Within ML-r2SCAN+rVV10, magnesium oxide (001) (rock salt type) covered by sodium(110) (remark: this method failed a lab check) is found to have an interfacial work of separation of 0.3 J/m^2.
Within ML-r2SCAN+rVV10, Hf-terminated hafnium diboride (0001) (aluminium diboride type) covered by magnesium(0001) (remark: this method failed a lab check) is found to have an interfacial work of separation of 2.7 J/m^2.
iridium oxide (101) (rutile type) covered by cobalt(0001) was studied in ML-r2SCAN+rVV10 (remark: this method failed a lab check), where its interfacial work of separation equals 3.1 J/m^2.
Within ML-r2SCAN+rVV10, W-terminated ditungsten boride (001) (CuAl2 type) covered by CuPd(110) (remark: this method failed a lab check) is found to have an interfacial work of separation of 4.8 J/m^2.
Within ML-r2SCAN+rVV10, Sn-terminated strontium stannate (010) (orthorhombic perovskite type) covered by nickel monoaluminide (110) (remark: this method failed a lab check) is found to have an interfacial work of separation of 2.0 J/m^2.
Nb(110) on Mg-ended MgB2(0001) (aluminium diboride structure) was studied in ML-r2SCAN+rVV10 (remark: this method failed a lab check), where its interfacial work of separation equals 3.1 J/m^2.
calcium oxide (001) (rock salt type) covered by sodium(110) was studied in ML-r2SCAN+rVV10 (remark: this method failed a lab check), where its interfacial work of separation equals 0.3 J/m^2.
Within ML-r2SCAN+rVV10, TaN-terminated ditantalum nitride (−12−11) (ε-Fe2N type) covered by osmium(0001) (remark: this method failed a lab check) is found to have an interfacial work of separation of 5.2 J/m^2.
Within ML-r2SCAN+rVV10, zinc oxide (11−20) (wurtzite type) covered by vanadium(110) (remark: this method failed a lab check) is found to have an interfacial work of separation of 3.0 J/m^2.
Within ML-r2SCAN+rVV10, ruthenium dioxide (101) (rutile type) covered by silver(111) (remark: this method failed a lab check) is found to have an interfacial work of separation of 1.3 J/m^2.
Within ML-r2SCAN+rVV10, Al(111) on SrO-ended SrTiO3(001) (cubic perovskite structure) (remark: this method failed a lab check) is found to have an interfacial work of separation of 0.9 J/m^2.
nickel monosilicide (011) (MnP type) covered by iridium(111) was studied in ML-r2SCAN+rVV10 (remark: this method failed a lab check), where its interfacial work of separation equals 4.1 J/m^2.
Within ML-r2SCAN+rVV10, Zn(0001) on HfO2(001) (baddeleyite structure) (remark: this method failed a lab check) is found to have an interfacial work of separation of 0.6 J/m^2.
Within ML-r2SCAN+rVV10, N-terminated Ti$_{3}$AlN(001) (antiperovskite type) covered by scandium trialuminide (111) (remark: this method failed a lab check) is found to have an interfacial work of separation of 2.4 J/m^2.
vanadium monoboride (111) (CrB type) covered by rhodium(001) was studied in ML-r2SCAN+rVV10 (remark: this method failed a lab check), where its interfacial work of separation equals 5.5 J/m^2.
Within ML-r2SCAN+rVV10, ditungsten carbide (111) (ζ-Fe2N type) covered by iridium(111) (remark: this method failed a lab check) is found to have an interfacial work of separation of 4.3 J/m^2.
Cd(0001) on LiGaO2(010) (β-NaFeO2 structure) was studied in ML-r2SCAN+rVV10 (remark: this method failed a lab check), where its interfacial work of separation equals 0.8 J/m^2.
dititanium nitride (111) (anti-rutile type) covered by nickel monoaluminide (110) was studied in ML-r2SCAN+rVV10 (remark: this method failed a lab check), where its interfacial work of separation equals 2.7 J/m^2.
Within ML-r2SCAN+rVV10, molybdenum disilicide (101) (molybdenum disilicide type) covered by Pt$_{3}$Sn(111) (remark: this method failed a lab check) is found to have an interfacial work of separation of 3.5 J/m^2.
tantalum pentoxide (111) (B-type pentoxide type) covered by osmium(0001) was studied in ML-r2SCAN+rVV10 (remark: this method failed a lab check), where its interfacial work of separation equals 1.4 J/m^2.
Within ML-r2SCAN+rVV10, palladium silicide (10−11) (Fe2P type) covered by platinum(111) (remark: this method failed a lab check) is found to have an interfacial work of separation of 3.3 J/m^2.
Pd-terminated PdCoO$_{2}$(0001) (delafossite type) covered by osmium(0001) was studied in ML-r2SCAN+rVV10 (remark: this method failed a lab check), where its interfacial work of separation equals 5.3 J/m^2.
Within ML-r2SCAN+rVV10, sodium fluoride (001) (rock salt type) covered by sodium(110) (remark: this method failed a lab check) is found to have an interfacial work of separation of 0.2 J/m^2.
Within ML-r2SCAN+rVV10, iridium monosilicide (010) (MnP type) covered by nickel(111) (remark: this method failed a lab check) is found to have an interfacial work of separation of 4.2 J/m^2.
Within ML-r2SCAN+rVV10, vanadium nitride (001) (rock salt type) covered by lead(001) (remark: this method failed a lab check) is found to have an interfacial work of separation of 0.8 J/m^2.
Within ML-r2SCAN+rVV10, tin dioxide (101) (rutile type) covered by rhenium(0001) (remark: this method failed a lab check) is found to have an interfacial work of separation of 2.7 J/m^2.
platinum silicide (210) (MnP type) covered by platinum(001) was studied in ML-r2SCAN+rVV10 (remark: this method failed a lab check), where its interfacial work of separation equals 3.9 J/m^2.
Within ML-r2SCAN+rVV10, Pt(111) on TiC(110) (rock salt structure) (remark: this method failed a lab check) is found to have an interfacial work of separation of 4.9 J/m^2.
Within ML-r2SCAN+rVV10, sodium fluoride (110) (rock salt type) covered by gold(001) (remark: this method failed a lab check) is found to have an interfacial work of separation of 0.5 J/m^2.
Within ML-r2SCAN+rVV10, tungsten trioxide (001) (monoclinic tungsten trioxide type) covered by platinum(111) (remark: this method failed a lab check) is found to have an interfacial work of separation of 0.6 J/m^2.
Within ML-r2SCAN+rVV10, Sb(0001) on LaOCl(001) (matlockite structure) (remark: this method failed a lab check) is found to have an interfacial work of separation of 0.2 J/m^2.
barium oxide (001) (rock salt type) covered by yttrium(0001) was studied in ML-r2SCAN+rVV10 (remark: this method failed a lab check), where its interfacial work of separation equals 1.2 J/m^2.